A fitted model's guesses for materials that may not exist (not simulated directly).

compound	symmetry	method	plasma frequency [eV]
Ba2 In1 Rh2	C2/c, No. 15	ML-r2SCAN+rVV10	2.48
Cr3 Ga7 In3 K3 Zn3	Pmm2, No. 25	ML-r2SCAN meta-GGA	2.62